Estimates, from a fitted model

# ML-estimated forbidden gap [eV]
Ba3As2, 0.85
Al0.52Sc0.48N (aluminum scandium nitride), 3.81
NiAg(PSe3)2, 1.19
NaIn5Te8 (sodium indium telluride), 1.18
Ca3Si0.57Ge0.43O, 0.81
Sr0.18Hg0.82Te (strontium mercury telluride), 0.52
CaSiSb2, 0.87
CdYBrO2, 3.88